Machine-learning estimates, not calculations

At the ML-r²SCAN+rVV10 level, a Ni₃B (010) [Pnma]/Be (0001) [P6₃/mmc] stack shows a work of separation of 4.74 J/m².
At the ML-r²SCAN+rVV10 level, a VRh₃ (100) [Pm3̄m]/ZrMo₂ (100) [Fd3̄m] stack shows a work of separation of 5.25 J/m².
At the ML-r²SCAN+rVV10 level, a ScS (100) [Fm3̄m]/Sb₂Se₃ (100) [Pnma] stack (remark: this method failed a lab check: work of separation) shows a work of separation of 0.72 J/m².
According to ML-r²SCAN+rVV10, a MoP₂ (111) [Cmc2₁]/Nb₂Se₃ (101̄) [P2₁/m] stack has a work of separation of 0.7 J/m².
According to ML-r²SCAN+rVV10, a NbGa₃ (001) [I4/mmm]/LuRh₂ (100) [Fd3̄m] stack has a work of separation of 3.8 J/m².
According to ML-r²SCAN+rVV10, a Hf₃Ge₂ (110) [P4/mbm]/Co (101̄0) [P6₃/mmc] stack has a work of separation of 4.06 J/m².
At the ML-r²SCAN+rVV10 level, P-6m2 ZrTe(11-20) on Pnma NiGe(001) shows a work of separation of 1.64 J/m².
At the ML-r²SCAN+rVV10 level, Pm-3m VIr3(100) on Pm-3m K3OI(100) (remark: this method failed a lab check: work of separation) shows a work of separation of 2.35 J/m².
At the ML-r²SCAN+rVV10 level, a VTc (111) [Pm3̄m]/W (110) [Im3̄m] stack shows a work of separation of 5.14 J/m².
According to ML-r²SCAN+rVV10, a TiSi (001) [Pnma]/PtSe₂ (0001) [P3̄m1] stack has a work of separation of 1.16 J/m².
At the ML-r²SCAN+rVV10 level, a PdGa (100) [P2₁3]/SrNbO₃ (010) [Pnma] stack shows a work of separation of 1.59 J/m².
According to ML-r²SCAN+rVV10, a Ba₃P₄ (110) [Fdd2]/GaP (100) [F4̄3m] stack has a work of separation of 0.83 J/m².
At the ML-r²SCAN+rVV10 level, a CsAu (110) [Pm3̄m]/Sr₂SnS₄ (100) [Ama2] stack shows a work of separation of 0.61 J/m².
At the ML-r²SCAN+rVV10 level, the Sc (0001)–Si-ended V₃Si (111) interface (remark: this method has passed no lab check, and failed one on pairs that react) shows a work of separation of 3.57 J/m².
At the ML-r²SCAN+rVV10 level, Fm-3m SnF3(110) on F-43m ZnTe(110) shows a work of separation of 0.34 J/m².
According to ML-r²SCAN+rVV10, a TiAl (101) [P4/mmm]/IrGe₄ (101̄0) [P3₁21] stack has a work of separation of 2.93 J/m².
According to ML-r²SCAN+rVV10, an AcH₂ (111) [Fm3̄m]/AlSb (111)A [F4̄3m] stack (remark: this method failed a lab check: work of separation) has a work of separation of 1.5 J/m².
According to ML-r²SCAN+rVV10, P63/mcm Sc5Ge3(10-10) on P42/mnm SnO2(100) (remark: this method failed a lab check: work of separation) has a work of separation of 5.12 J/m².
According to ML-r²SCAN+rVV10, a VIr₃ (100) [Pm3̄m]/Cu₂ZnSiTe₄ (001) [I4̄2m] stack (remark: this method failed a lab check: work of separation) has a work of separation of 2.66 J/m².
At the ML-r²SCAN+rVV10 level, the CuZn (110)–HfSi (210) interface (remark: this method has passed no lab check, and failed one on pairs that react) shows a work of separation of 2.65 J/m².
At the ML-r²SCAN+rVV10 level, P42/mnm MoO2(101) on P3121 GaPO4(10-10) (remark: this method failed a lab check: work of separation) shows a work of separation of 1.27 J/m².
According to ML-r²SCAN+rVV10, R-3m MgB9N(0001) on F-43m CdTe(111)B has a work of separation of 0.76 J/m².
At the ML-r²SCAN+rVV10 level, P-3m1 Mg3Sb2(0001) on Pnma YCuS2(001) shows a work of separation of 0.7 J/m².
According to ML-r²SCAN+rVV10, a Pt₂Ge₃ (100) [Pnma]/Ti₅Se₄ (100) [I4/m] stack has a work of separation of 1.2 J/m².
At the ML-r²SCAN+rVV10 level, a Co₂Si (100) [Pnma]/ZrSi₂ (010) [Cmcm] stack shows a work of separation of 5.83 J/m².
According to ML-r²SCAN+rVV10, Fddd TiGe2(111) on P63/mmc MnSb(10-10) has a work of separation of 1.52 J/m².
According to ML-r²SCAN+rVV10, Pmmn RuB2(001) on Pnma GeSe(100) (remark: this method failed a lab check: work of separation) has a work of separation of 2.25 J/m².
At the ML-r²SCAN+rVV10 level, a GaGeTe (0001) [R3̄m]/As₂Te₃ (100) [C2/m] stack shows a work of separation of 0.19 J/m².
At the ML-r²SCAN+rVV10 level, a Ti₆O (101̄0) [P3̄1c]/LiTa₃O₈ (010) [C2/c] stack (remark: this method failed a lab check: work of separation) shows a work of separation of 3.09 J/m².
At the ML-r²SCAN+rVV10 level, P-3m1 Nd2O2S(0001) on R-3m RbDyO2(10-11) shows a work of separation of 0.72 J/m².
At the ML-r²SCAN+rVV10 level, a TaN (112̄0) [P6̄m2]/CuBSe₂ (101) [I4̄2d] stack (remark: this method failed a lab check: work of separation) shows a work of separation of 2.14 J/m².
At the ML-r²SCAN+rVV10 level, the Mg (0001)–HfSi (111) interface (remark: this method has passed no lab check, and failed one on pairs that react) shows a work of separation of 1.86 J/m².